Estimated by a model fitted to DFT

At the ML-estimated r2SCAN level, Zn on the Si site paired with a Si vacancy [-1] in SiC (3C) shows a migration barrier of 4.18 eV.

At the estimated HSE06 level, the nearest-neighbour pair of N substituting for O and interstitial C in alpha-Al2O3 shows a binding energy (positive if they attract) (between neutral defects) of 3.09 eV.

At the surrogate HSE06 level, Ru interstitial carrying total charge +1 in polar orthorhombic HfO2 shows a rate-limiting migration barrier of 2.47 eV.